ML-r2SCAN + SOC gives B14H14O6 (P-1) a SOC-induced spin-splitting parameter α (conduction band) of 0.0000 eV Å.
ML-r2SCAN + SOC gives Sr3Ca3Te3N2 (R-3c) a SOC-induced spin-splitting parameter α (conduction band) of 0.0000 eV Å.
ML-r2SCAN + SOC predicts that Cs6NaScCu6F22 (Fm-3m) has a SOC-induced spin-splitting parameter α (conduction band) of 0.0000 eV Å.
ML-r2SCAN + SOC predicts that AgMgAlSe3 (Cm) has a SOC-induced spin-splitting parameter α (conduction band) of 0.0794 eV Å.